Estimated by a model fitted to DFT

Crystal; Space group; Case; Method; Result
Si; -; Pd–In defect pair (Pd_Si–In_Si); ML-estimated HSE06; complex binding energy (In_Si[-] + Pd_Si[+] → (In_Si–Pd_Si)[0], energy cost of separating the pair) 0.99 eV
3C-SiC; F-43m; Bi on Si's site next to interstitial K; ML-HSE06; complex binding energy (Bi_Si[+] + K_i[+] → (Bi_Si–K_i)[2+], energy cost of separating the pair) -0.41 eV
AlN; -; N–Mg defect pair (N_i–Mg_Al); ML-predicted HSE06; complex binding energy (Mg_Al[-] + N_i[+] → (Mg_Al–N_i)[0], energy cost of separating the pair) 1.02 eV
AsGa; -; vacancy–La defect pair (Vac_Ga–La_Ga); surrogate HSE06; complex binding energy (neutral pair from neutral constituents, energy cost of separating the pair) 0.66 eV
GaN; -; vacancy–Ta defect pair (Vac_Ga–Ta_Ga); estimated HSE06; complex binding energy (neutral pair from neutral constituents, energy cost of separating the pair) 4.97 eV
monoclinic HfO2; P21/c; Ti on Hf's site next to interstitial H; surrogate HSE06; complex binding energy (Ti_Hf[-] + H_i[-] → (Ti_Hf–H_i)[2-], energy cost of separating the pair) -0.1 eV
θ-Al2O3; C2/m; Na–Ge defect pair (Na_i–Ge_Al); ML-HSE06; complex binding energy (neutral pair from neutral constituents, energy cost of separating the pair) 2.69 eV
Ge; -; vacancy–Bi defect pair (Vac_Ge–Bi_Ge); ML-estimated HSE06; complex binding energy (Bi_Ge[+] + Vac_Ge[-] → (Bi_Ge–Vac_Ge)[0], energy cost of separating the pair) 1.33 eV